# Output of a DFT surrogate for materials that may not exist

cubic YB6(110)/orthorhombic SrBi2Ta2O9(100) was studied in ML-r2SCAN+rVV10 with HSE06 band edges (remark: this method failed a lab check), where its electron barrier equals 0.74 eV.
R-3m Ti8C5(0001) on F-43m AlSb(100) was studied in ML-r2SCAN+rVV10 with HSE06 band edges (remark: this method failed a lab check), where its electron barrier equals 1.01 eV.
Within ML-r2SCAN+rVV10 with HSE06 band edges, Fm-3m Pd(111) on Fddd Ag2SeO4(001) (remark: this method failed a lab check) is found to have an electron barrier of 0.70 eV.
tetragonal Mn2Au(001)/SiO2(101) [P41212] was studied in ML-r2SCAN+rVV10 with HSE06 band edges (remark: this method failed a lab check), where its electron barrier equals 2.93 eV.
Pm-3m TbZn(100) on Cc Cu2SiS3(010) was studied in ML-r2SCAN+rVV10 with HSE06 band edges (remark: this method failed a lab check; 4f levels left out), where its electron barrier equals 1.05 eV.
hexagonal Tb(0001)/cubic InSb(110) was studied in ML-r2SCAN+rVV10 with HSE06 band edges (remark: this method failed a lab check; 4f levels left out), where its electron barrier equals -0.22 eV.
Within ML-r2SCAN+rVV10 with HSE06 band edges, hexagonal C(0001)/trirutile-type MgTa2O6(100) (remark: this method failed a lab check) is found to have an electron barrier of 0.34 eV.
Within ML-r2SCAN+rVV10 with HSE06 band edges, tetragonal CoGa3(001)/cubic CaTe(100) (remark: this method failed a lab check) is found to have an electron barrier of 0.91 eV.
Within ML-r2SCAN+rVV10 with HSE06 band edges, hexagonal close-packed Os(0001)/hexagonal AlN(11-20) (remark: this method failed a lab check) is found to have an electron barrier of 2.99 eV.
Within ML-r2SCAN+rVV10 with HSE06 band edges, tetragonal Pt2Si(100)/trigonal MgO2H2(0001) (remark: this method failed a lab check) is found to have an electron barrier of 5.36 eV.
α-W(111)/orthorhombic Li2PdO2(011) was studied in ML-r2SCAN+rVV10 with HSE06 band edges (remark: this method failed a lab check), where its electron barrier equals 1.01 eV.
Within ML-r2SCAN+rVV10 with HSE06 band edges, I4/mcm Ir3Si(001) on F-43m BP(100), fit 2 (remark: this method failed a lab check) is found to have an electron barrier of 1.26 eV.